Calculated results with some random noise added

HfO2 (space group Pca21), Si on Hf's site next to a vacancy of Hf by approximate hybrid DFT (HSE06) (remark: the host may rearrange around Si_Hf–v_Hf(-2); Si_Hf–v_Hf(-4) may not be converged) => Ec − ε(-2/-4) 3.9 eV
4H-carborundum, (O_C + Sc_Si) complex by approximate hybrid DFT (HSE06) => complex binding energy (energy cost of separating the pair) for neutral defects 3.47 eV